At the ML-r2SCAN+U level, monoclinic Cr3F27Ru2Sc3Ti2 (space group C2/m) shows a saturation magnetisation μ_0M_s of 0.094 T.